Machine-learning estimates, not calculations

cubic BaNbO3(100) grown on hexagonal tungsten carbide (11-20) by surrogate r2SCAN+rVV10 → ideal work of separation 2.9 J m⁻²
delafossite PtCoO2(0001) grown on trigonal magnesium chloride (0001) by surrogate r2SCAN+rVV10 (remark: this method failed a lab check: work of separation) → ideal work of separation 0.5 J m⁻²
iron(110) coating on zinc metatitanate (10−14) (ilmenite type) by surrogate r2SCAN+rVV10 (remark: this method failed a lab check: a work of adhesion's change between two substrates) → ideal work of separation 1.8 J m⁻²
hexagonal PtSb(10-10) grown on tetragonal copper indium diselenide (101) by surrogate r2SCAN+rVV10 (remark: this method failed a lab check: work of separation) → ideal work of separation 0.7 J m⁻²
hcp osmium(0001) grown on orthorhombic dimolybdenum carbide (010) by surrogate r2SCAN+rVV10 → ideal work of separation 5.4 J m⁻²
cubic thorium mononitride (100) grown on L12 ThRh3(100) by surrogate r2SCAN+rVV10 → ideal work of separation 3.9 J m⁻²
P63/mmc Co(0001) on Imma Ca3GeO(110) by surrogate r2SCAN+rVV10 (remark: this method failed a lab check: work of separation) → ideal work of separation 2 J m⁻²
fluorite-type PtIn2(111) grown on cubic Co2MnGa(100) by surrogate r2SCAN+rVV10 → ideal work of separation 2.6 J m⁻²
tetragonal ditantalum boride (101) grown on orthorhombic SRO(100) by surrogate r2SCAN+rVV10 → ideal work of separation 4.1 J m⁻²
B27-TiB(001) grown on orthorhombic YCuS2(100) by surrogate r2SCAN+rVV10 (remark: this method failed a lab check: work of separation) → ideal work of separation 2.7 J m⁻²
hexagonal Hf5Al3N(10-10) grown on tetragonal barium molybdate (001) by surrogate r2SCAN+rVV10 (remark: this method failed a lab check: work of separation) → ideal work of separation 1 J m⁻²
hexagonal lithium peroxide (0001) grown on gallium selenide (0001) [P63/mmc] by surrogate r2SCAN+rVV10 → ideal work of separation 0.3 J m⁻²
hexagonal thallium indium disulfide (10-12) grown on trigonal silicon nitride (10-10) by surrogate r2SCAN+rVV10 → ideal work of separation 1.2 J m⁻²
Cmce CoGe2(111) on R-3m LiPb(10-11) by surrogate r2SCAN+rVV10 → ideal work of separation 1.4 J m⁻²
cubic LaNi2(110) grown on cubic lanthanum hafnate (110) by surrogate r2SCAN+rVV10 (remark: this method failed a lab check: work of separation) → ideal work of separation 1.3 J m⁻²
cubic Sc3InN(110) grown on trigonal magnesium iodide (0001) by surrogate r2SCAN+rVV10 (remark: this method failed a lab check: work of separation) → ideal work of separation 0.5 J m⁻²
orthorhombic ditungsten carbide (010) grown on cubic ZrRu(111) by surrogate r2SCAN+rVV10 → ideal work of separation 5 J m⁻²
cubic LuPd(100) grown on orthorhombic indium phosphate (010) by surrogate r2SCAN+rVV10 (remark: this method failed a lab check: work of separation) → ideal work of separation 3.3 J m⁻²
monoclinic Ir4Si5(001) grown on hexagonal Ta2AlC(0001) by surrogate r2SCAN+rVV10 → ideal work of separation 4.6 J m⁻²
C2/m NbAs2(20-1) on P4/mcc TaTe4(100) by surrogate r2SCAN+rVV10 → ideal work of separation 0.6 J m⁻²
tantalum nitride (11-20) [P-6m2] grown on delafossite PtCoO2(01-12) by surrogate r2SCAN+rVV10 → ideal work of separation 2.9 J m⁻²
tetragonal titanium hydride (112) grown on hexagonal hafnium diboride (10-11) by surrogate r2SCAN+rVV10 → ideal work of separation 3.4 J m⁻²
β-W(100) grown on orthorhombic ditungsten carbide (111) by surrogate r2SCAN+rVV10 → ideal work of separation 5.6 J m⁻²
rock-salt thorium monoselenide (100) grown on sodalite-type tetracalcium trialuminate (100) by surrogate r2SCAN+rVV10 (remark: this method failed a lab check: work of separation) → ideal work of separation 1.3 J m⁻²
titanium aluminide (101) coating on strontium fluoride (110) (fluorite type) by surrogate r2SCAN+rVV10 (remark: this method failed a lab check: a work of adhesion's change between two substrates) → ideal work of separation 0.7 J m⁻²
B27-TiB(210) grown on hexagonal BaAg5(10-10) by surrogate r2SCAN+rVV10 → ideal work of separation 2.1 J m⁻²
orthorhombic titanium digermanide (010) grown on hexagonal tungsten carbide (11-20) by surrogate r2SCAN+rVV10 → ideal work of separation 3.5 J m⁻²
cubic CoGa(110) grown on double perovskite tricalcium tungstate (001) by surrogate r2SCAN+rVV10 (remark: this method failed a lab check: work of separation) → ideal work of separation 1 J m⁻²
L10 NbIr(100) grown on cubic LaRu2(110) by surrogate r2SCAN+rVV10 → ideal work of separation 4.4 J m⁻²
tetragonal CoPt(001) grown on loellingite iron diarsenide (001) by surrogate r2SCAN+rVV10 (remark: this method failed a lab check: work of separation) → ideal work of separation 3.5 J m⁻²
cubic MgAg(100) grown on orthorhombic Ir2Si(001) by surrogate r2SCAN+rVV10 → ideal work of separation 3 J m⁻²
orthorhombic barium bromide (101) grown on orthorhombic LiC(101) by surrogate r2SCAN+rVV10 → ideal work of separation 0.3 J m⁻²